Estimates, from a fitted model

ML-estimated energy gap [electronvolts]
Hg4N2O3, 2.0
In0.29Ga0.71P, 2.2
Cd0.13Hg0.87Te, 0.14
Al2Tl2SeS3, 2.5
Sr3Gd2(PS4)4, 3.3
NaY3Si2O8F2, 7.0
Pt0.77Pb0.23MgO3, 2.0
rhombohedral Sn6BI12 [No. 148], 2.0